{"formula": "Ca6SiWS8", "sg": "P63mc", "xc": "ML-r²SCAN", "remark": "without LO-TO splitting", "highest optical phonon frequency at Γ [cm⁻¹]": 464}
{"formula": "InGaAs (25% In)/Al₀.₉₃₇₅Ga₀.₀₆₂₅As₀.₉₃₇₅P₀.₀₆₂₅ heterojunction on a (001) GaAs substrate", "xc": "ML-HSE06+SOC", "remark": "this method failed a lab check", "CBO (Al₀.₉₃₇₅Ga₀.₀₆₂₅As₀.₉₃₇₅P₀.₀₆₂₅ − In₀.₂₅Ga₀.₇₅As) [eV]": 0.35}
{"formula": "triclinic barium hexatitanate", "sg": "P1̄, No. 2", "xc": "ML-r²SCAN", "remark": "without LO-TO splitting", "highest optical phonon frequency at Γ [cm⁻¹]": 845}
{"formula": "orthorhombic Rb₅Ca₂Pb₃F₁₅", "sg": "C222, No. 21", "case": "vacant fluorine site (Va_F)", "xc": "ML-r2SCAN with HSE06 band edges", "remark": "further charges may be stable", "acceptor ionization energy (0/1−) [eV]": 4.72}
{"formula": "amorphous Ge₁₂Sb₁₃Te₄₆Se₂₉ (at.%)", "xc": "ML-r2SCAN+rVV10", "remark": "a learned potential made the glass", "formation energy per atom [eV atom⁻¹]": -0.04}
{"formula": "amorphous Ge₁₃As₂₁Se₆₆ (at.%)", "xc": "ML-r2SCAN+D3", "remark": "a learned potential made the glass", "predicted energy gap excluding band tails [eV]": 1.78}
{"formula": "HoP", "sg": "Fm-3m", "case": "neutral P vacancy, P-rich", "xc": "ML-r²SCAN", "formation energy E_f [eV]": 3.44}
{"formula": "hexagonal La₃CdAlSe₇", "sg": "P6₃, No. 173", "case": "(112̄0) face, from the bulk band edges", "xc": "ML-HSE06", "ionization potential (IP) [eV]": 4.80}
{"formula": "GeAsSe (001)/Li₂Se (110) heterojunction, fit 3", "xc": "ML-r2SCAN+rVV10 with HSE06 band edges", "VBO (GeAsSe − Li₂Se) [eV]": -0.36}
{"formula": "amorphous Si₀.₆₃Mg₀.₃₇O₀.₆₇N₀.₆₄", "xc": "ML-r²SCAN", "remark": "a learned potential made the glass", "static k value": 8.6}
{"formula": "amorphous ZrO₂–P₂O₅–In₂O₃ (81.7 mol% ZrO₂, 15.4 mol% P₂O₅, 3 mol% In₂O₃)", "xc": "ML-r2SCAN with HSE06's shift", "remark": "a learned potential made the glass; this method failed a lab check", "predicted E_Tauc [eV]": 5.27}
{"formula": "monoclinic La₂NaWO₆", "sg": "C2/m, No. 12", "xc": "ML-r2SCAN+U and HSE06", "high-frequency relative permittivity": 4.20}
{"formula": "orthorhombic VP₂O₇", "sg": "I2₁2₁2₁, No. 24", "xc": "ML-HSE06, on the structure from r2SCAN+U", "HSE06 electronic dielectric constant": 2.94}
{"formula": "monoclinic Hf₃Tb₂Ni₂", "sg": "C2/m, No. 12", "xc": "ML-r²SCAN", "bulk elastic modulus [GPa]": 89}
{"formula": "cubic Ag₃AuSe₂", "sg": "I4₁32, No. 214", "case": "gold self-interstitial (Auᵢ)", "xc": "ML-HSE06", "remark": "further charges may be stable", "(1+/0) charge transition level above the VBM [eV]": 0.88}
{"formula": "rhombohedral Ba₂Pd₆AsP", "sg": "R3̄m, No. 166", "xc": "ML-r²SCAN", "shear elastic modulus [GPa]": 26.0}
{"formula": "Sr2Ga3Ag2S4O3", "sg": "P-1", "xc": "ML-r2SCAN+rVV10", "bulk elastic modulus [GPa]": 61}
{"formula": "PdSn₄/SiGe (100) interface", "xc": "ML-r2SCAN with HSE06 band edges", "remark": "this method failed a lab check", "n-type SBH [eV]": 0.77}
{"formula": "monoclinic MgAl₂TeS₆", "sg": "C2/c, No. 15", "case": "(112) face", "xc": "ML-r²SCAN", "E_surf [J/m^2]": 0.35}
{"formula": "tetragonal YCo₄Sn₂Mg₄", "sg": "I4̄2m, No. 121", "xc": "ML-r²SCAN", "ħω_p [eV]": 1.72}
{"formula": "Ho3Nb3AlGe3C3", "sg": "Imm2", "xc": "ML-r²SCAN", "bulk elastic modulus [GPa]": 137}
{"formula": "amorphous La₀.₅₂Hf₀.₄₂Si₀.₀₆O₀.₇N₀.₇", "xc": "ML-r2SCAN with HSE06's shift", "remark": "a learned potential made the glass; this method failed a lab check", "predicted E_Tauc [eV]": 3.13}
{"formula": "monoclinic La₂CoHfO₆", "sg": "P2₁/c, No. 14", "xc": "ML-r2SCAN+U", "hole eff. mass [m_0]": 6.6}
{"formula": "orthorhombic TiInSb", "sg": "Ima2, No. 46", "xc": "ML-r²SCAN", "formation energy per atom [eV atom⁻¹]": -0.28}